# Properties predicted by machine learning

Within ML-r²SCAN+rVV10, tetragonal Ag4SiO4(110) on a cubic NaF(100) substrate, fit 2 (remark: this method failed a lab check) is found to have a work of interfacial separation of 0.54 J/m2.
Within ML-r²SCAN+rVV10, hexagonal Ti2AlN(0001) on a cubic GaAs(111)B substrate (remark: this method failed a lab check) is found to have a work of interfacial separation of 3.75 J/m2.
cubic PtAl(110) on an orthorhombic SrNb6O16(010) substrate was studied in ML-r²SCAN+rVV10 (remark: this method failed a lab check), where its work of interfacial separation equals 1.70 J/m2.
Within ML-r²SCAN+rVV10, cubic Ca3SnO(110) on a cubic Lu2Sn2O7(110) substrate (remark: this method failed a lab check) is found to have a work of interfacial separation of 1.82 J/m2.
Fddd TiSi2(111) on Pnma BiF3(010) was studied in ML-r²SCAN+rVV10 (remark: this method failed a lab check), where its work of interfacial separation equals 0.69 J/m2.
tetragonal RuO2(100) on a tetragonal BAsO4(100) substrate was studied in ML-r²SCAN+rVV10 (remark: this method failed a lab check), where its work of interfacial separation equals 1.39 J/m2.
Within ML-r²SCAN+rVV10, Pnma Cr3C(010) on P63/mmc MoTe2(0001) (remark: this method failed a lab check) is found to have a work of interfacial separation of 1.91 J/m2.
cubic NdSb(100) on a tetragonal TlSe(110) substrate was studied in ML-r²SCAN+rVV10 (remark: this method failed a lab check), where its work of interfacial separation equals 0.54 J/m2.